Machine-learning estimates, not calculations

film of Na2S5(110) on SnO2(100) by surrogate r2SCAN+rVV10 => work of separation W_sep 0.56 J/m2
film of TaS2(0001) on Zr3Al3C5(0001) by surrogate r2SCAN+rVV10 => work of separation W_sep 2.97 J/m2